Surrogate-model predictions

ML-predicted DFT-HSE06 predicts that the Mg–Y complex (Mg_Zr–Y_Zr) in zircon-type ZrSiO4 (remark: shallow levels aren't counted) has a transition level above valence band (+1/0) of 0.27 eV.
surrogate DFT-HSE06 gives the Ta–H complex (Ta_Ga–H_i) in β-Ga2O3 a binding energy (positive if they attract) (Ta_Ga(+2) + H_i(+1) → Ta_Ga–H_i(+3)) of -0.69 eV.
surrogate DFT-HSE06 predicts that the vacancy–Cu complex (V_Al–Cu_i) in alpha-Al2O3 (R-3c, no. 167) has a binding energy (positive if they attract) (v_Al(0) + Cu_i(+2) → v_Al–Cu_i(+2)) of 2.79 eV.
estimated DFT-HSE06 predicts that the Be–Lu complex (Be_O–Lu_Be) in bromellite (BeO) has a binding energy (positive if they attract) (Be_O(+2) + Lu_Be(+1) → Be_O–Lu_Be(+3)) of 0.6 eV.
surrogate DFT-HSE06 gives Li on Si's site next to N on O's site in alpha-quartz SiO2 (P3221) a binding energy (positive if they attract) (Li_Si(+1) + N_O(+1) → Li_Si–N_O(+2)) of 4.34 eV.
ML-DFT-HSE06 predicts that the H–Li complex (H_i–Li_i) in HfO2 (Pca21, no. 29) has a binding energy (positive if they attract) (H_i(-1) + Li_i(-1) → H_i–Li_i(-2)) of 0.36 eV.
ML-estimated DFT-HSE06 gives the Mo–N complex (Mo_Ga–N_i) in GaP a binding energy (positive if they attract) (Mo_Ga(-1) + N_i(-1) → Mo_Ga–N_i(-2)) of 0.26 eV.
estimated DFT-HSE06 predicts that Sb on Ge's site next to Zn on Si's site in zinc-blende SiGe (F-43m) (an ordered alloy) (remark: shallow levels aren't counted) has a transition level below conduction band (0/-1) of 1.02 eV.